Learned estimates of DFT results (not calculations)

At the ML-r2SCAN+rVV10 level, glassy Te-In-Se-Sb (26 at.% In, 26 at.% Se and 19 at.% Sb, balance Te) (remark: a learned potential made the glass) shows a mass density of 5.69 g/cm³.
At the ML-r2SCAN level, Ta6TiW [I4/mmm] shows a ΔE_f of 0.01 eV atom⁻¹.